Predictions of a model fitted to DFT for real and hypothetical materials (not simulated directly):

| Formula | Space group | Case | Theory | Remark | Result |
|---|---|---|---|---|---|
| Sr2InReN4 | P-1 | interstitial N, in the growth that favours it most | ML-r²SCAN with HSE06 band edges | further charges may be stable | formation energy with the Fermi level at midgap 2.4 eV |
| KAgSe2 | Imma | - | ML-r²SCAN+rVV10 | - | estimated VBM–CBM gap 0.0 eV |
| MoRuSi | Pnma | - | ML-DFT (r2SCAN) | - | elastic shear modulus 98 GPa |
| TiPt5Hg2 | I4/mmm | - | ML-DFT (r2SCAN) | - | Drude plasma energy ħΩ_p 3.4 eV |